At the ML-HSE06 + SOC level, an InxAl1−xP (x = 0.125)/AlAs1−xSbx (x = 0.0625) heterostructure on GaAs(001) (remark: this method failed a lab check) shows an electron barrier from the first layer into the second of 0.30 eV.